Estimates for ideal, clean interfaces

Within ML-predicted r²SCAN+rVV10, P6<sub>3</sub>/mmc holmium(10-11) with a P6<sub>3</sub>/mmc dysprosium(0001) overlayer is found to have a work of separation of 2.13 J/m². P4/mbm rubidium tetrafluoroaluminate (100) with a P6<sub>3</sub>/mmc tungsten diboride (10-12) overlayer was studied in ML-predicted r²SCAN+rVV10 (remark: this method failed a lab check: work of separation), where its work of separation equals 0.65 J/m². Within ML-predicted r²SCAN+rVV10, F-43m ErNiSb(110) with a Pa-3 SrN<sub>2</sub>O<sub>6</sub>(110) overlayer is found to have a work of separation of 1.06 J/m². Within ML-predicted r²SCAN+rVV10, Pm-3m K<sub>3</sub>OI(100) with a P4/nmm bismuth oxybromide (001) overlayer is found to have a work of separation of 0.48 J/m². Fm-3m cesium hydride (110) with a Fm-3m gold(110) overlayer was studied in ML-predicted r²SCAN+rVV10 (remark: this method failed a lab check: work of separation), where its work of separation equals 1.2 J/m². Os(0001) on YB2(10−11) (aluminium diboride structure) was studied in ML-predicted r²SCAN+rVV10 (remark: this method has passed no lab check, and failed one on pairs that react), where its work of separation equals 4.08 J/m². Fm-3m PtIn2(111) on P21/c Pd7Se2(001) was studied in ML-predicted r²SCAN+rVV10, where its work of separation equals 2.34 J/m². Within ML-predicted r²SCAN+rVV10, I-42m copper tungsten sulfide (001) with a P6<sub>3</sub>/mmc Mo<sub>2</sub>GaC(0001) overlayer (remark: this method failed a lab check: work of separation) is found to have a work of separation of 2.18 J/m². Ibam V<sub>6</sub>Si<sub>5</sub>(010) with a Fm-3m thorium(100) overlayer was studied in ML-predicted r²SCAN+rVV10, where its work of separation equals 3.09 J/m². Within ML-predicted r²SCAN+rVV10, Fm-3m magnesium oxide (100) with a Fm-3m diiridium phosphide (111) overlayer (remark: this method failed a lab check: work of separation) is found to have a work of separation of 0.77 J/m². I4/mmm barium peroxide (001) with a R-3m RbLuS<sub>2</sub>(10-11) overlayer was studied in ML-predicted r²SCAN+rVV10, where its work of separation equals 0.34 J/m². Within ML-predicted r²SCAN+rVV10, P4<sub>2</sub>/nmc zirconia(101) with a Fm-3m potassium bromide (110) overlayer is found to have a work of separation of 0.51 J/m². Fm-3m Co2MnAl(100) on Pm-3m HoTl(100) was studied in ML-predicted r²SCAN+rVV10, where its work of separation equals 3.49 J/m². Within ML-predicted r²SCAN+rVV10, P4<sub>2</sub>/nmc Nb<sub>4</sub>O<sub>5</sub>(100) with a Fm-3m gold(110) overlayer is found to have a work of separation of 2.86 J/m². I-43d yttrium sesquicarbide (100) with a Fm-3m aluminum(110) overlayer was studied in ML-predicted r²SCAN+rVV10, where its work of separation equals 1.87 J/m². Within ML-predicted r²SCAN+rVV10, R-3m RbDyO<sub>2</sub>(10-14) with a C2/c bismuth dioxide (111) overlayer is found to have a work of separation of 1.58 J/m².